Estimates for ideal, clean interfaces

GeSe(100)/OsAl2(101) interface by ML-predicted r2SCAN+rVV10 => work per unit area to separate the interface into two free surfaces 1.79 J m⁻²
Hf3AlN(001)/Ta(110) interface by ML-predicted r2SCAN+rVV10 => work per unit area to separate the interface into two free surfaces 3.8 J m⁻²
Fd-3m MgCu2(100) on Fd-3m Ge(111) by ML-predicted r2SCAN+rVV10 (remark: this method failed a lab check: work of separation) => work per unit area to separate the interface into two free surfaces 2.14 J m⁻²
Mg(10-11)/Tm2O2S(01-11) interface by ML-predicted r2SCAN+rVV10 (remark: this method failed a lab check: work of separation) => work per unit area to separate the interface into two free surfaces 1.31 J m⁻²